Predictions of a model fitted to DFT for real and hypothetical materials (not calculations):

Calculations on the junction between β-AlGaO3 and β-AlIn0.5Ga0.5O3, coherently strained to (010)-oriented β-Al0.5Ga1.5O3 with an ML model of a dielectric-dependent hybrid+SOC (remark: this method failed a lab check) yield a hole barrier from the first layer into the second of 0.00 eV.

Calculations on amorphous Lu0.68Hf0.32O1.66 with ML-r²SCAN+rVV10 (remark: a learned potential made the glass) yield a Young's modulus of 130 GPa.

With ML-r2SCAN, we obtain for tetragonal Au4GaGe3Sr2 (space group P-4m2, No. 115) a predicted band gap of 0.00 eV.

With ML-r²SCAN+rVV10, we obtain for tetragonal CsGaTe2 (space group P4_1, No. 76) a shear modulus of 7.3 GPa.

Calculations on tetragonal Al8CoMg2 (space group P4/mmm, No. 123) with ML-r2SCAN yield a predicted band gap of 0.00 eV.

With ML-r2SCAN, we obtain for the amorphous HfO2–crystalline Mo3Ir interface (remark: a learned potential made the glass; this method failed a lab check) an effective work function of 4.14 eV.

With ML-r²SCAN+rVV10, we obtain for amorphous Al0.48B0.33Ge0.19O1.595 (remark: a learned potential made the glass) a formation energy of -2.64 eV/atom.

With ML-r2SCAN, we obtain for MgSnGe3O9 (space group R-3) a bulk modulus of 210 GPa.

Calculations on C20H18Sn2 (space group Cmc21) with ML-r²SCAN+rVV10 yield a mean electron effective mass of 2.08 m_e.

Calculations on the ScAuSn(110)/La2Zr2O7(110) heterointerface with ML-r²SCAN+rVV10 with HSE06 band edges yield a valence offset (film less substrate) of 4.03 eV.

Calculations on amorphous Si0.55Ge0.25Na0.14B0.06O1.76 with ML-r²SCAN+rVV10 (remark: a learned potential made the glass) yield a density of 2.71 g/cm³.

Calculations on orthorhombic Bi2CuHg2Ra9RbSe13 (space group Cmcm, No. 63) with ML-r²SCAN+rVV10 yield a hole mass of 1.92 m_e.

Calculations on the (131) surface of MgHfZrP3 (space group C2/m) with ML-r2SCAN yield a surface energy of 0.82 J/m2.

Calculations on triclinic AlCo2LaO5 (space group P-1, No. 2) with ML-r²SCAN+U yield a shear modulus of 53 GPa.

With ML-r²SCAN+U, we obtain for monoclinic NiO8Te3Zn (space group C2, No. 5) a mean electron effective mass of 3.0 m_e.

With ML-r²SCAN+rVV10 with HSE06 band edges, we obtain for the LiBr(110)/InVO4(011) heterointerface a valence offset (film less substrate) of 1.30 eV.